According to ML-r2SCAN+rVV10, Ta-terminated TaN(0001) (ε-TaN structure) with a Pb(111) overlayer (remark: this method failed a lab check) has an ideal work of separation (W$_{sep}$) of 3.08 J m-2.
According to ML-r2SCAN+rVV10, BeAl$_2$O$_4$(101) (olivine structure) with a Sn(100) overlayer (remark: this method failed a lab check) has an ideal work of separation (W$_{sep}$) of 0.63 J m-2.
According to ML-r2SCAN+rVV10, LaAlO$_3$(10$\bar{1}$0) (rhombohedral perovskite structure) with a CuZn(110) overlayer (remark: this method failed a lab check) has an ideal work of separation (W$_{sep}$) of 0.81 J m-2.
According to ML-r2SCAN+rVV10, Mo$_2$C(101) (ζ-Fe2N structure) with a TiAl(101) overlayer (remark: this method failed a lab check) has an ideal work of separation (W$_{sep}$) of 4.17 J m-2.
According to ML-r2SCAN+rVV10, TaN-terminated Ta$_2$N(10$\bar{1}$1) (ε-Fe2N structure) with a Ru(0001) overlayer (remark: this method failed a lab check) has an ideal work of separation (W$_{sep}$) of 3.71 J m-2.
At the ML-r2SCAN+rVV10 level, BaWO$_4$(101) (scheelite structure) with an Ir(111) overlayer (remark: this method failed a lab check) shows an ideal work of separation (W$_{sep}$) of 0.59 J m-2.
According to ML-r2SCAN+rVV10, CoSi(001) (FeSi structure) with an Au(111) overlayer (remark: this method failed a lab check) has an ideal work of separation (W$_{sep}$) of 2.49 J m-2.
According to ML-r2SCAN+rVV10, WSi-terminated W$_5$Si$_3$(110) (W5Si3 structure) with a Cu(001) overlayer (remark: this method failed a lab check) has an ideal work of separation (W$_{sep}$) of 3.89 J m-2.